Neural-network predictions.

When SrYCuSeS$_{2}$ (Cmcm) is calculated with ML-GW (G0W0@r²SCAN), the estimated E$_{gap}$ is 2.3 eV. When Hf$_{4}$NbSi$_{4}$B (Cm) is calculated with ML-r²SCAN, the bulk elastic modulus is 171 GPa. When In0.375Al0.375Ga0.25As0.625P0.375/Hg0.25Mg0.75Se on GaSb(001) is calculated with ML-HSE06 + spin-orbit coupling (remark: this method failed a lab check), the CBO (Hg$_{0.25}$Mg$_{0.75}$Se − In$_{0.375}$Al$_{0.375}$Ga$_{0.25}$As$_{0.625}$P$_{0.375}$) is 0.0 eV. When the In(101)/Ba$_{5}$Nb$_{4}$O$_{15}$(0001) interface is calculated with ML-r²SCAN+rVV10 with HSE06 band edges (remark: this method failed a lab check), the electron Schottky barrier is 0.5 eV.